Properties predicted by machine learning for possibly hypothetical materials (not calculations)

[ML-r2SCAN on a learned potential's paths] Y5Th2Zn4Co2Si4 in R-3m, Zn migration by the vacancy mechanism, path: the easiest: diffusion barrier = 0.99 eV
[ML-HSE06 on a learned potential's paths] calcium yttrium titanium oxide CaY2Ti3O10 in R3, O interstitial migration, ion charge: -2, path: the easiest: diffusion barrier = 0.89 eV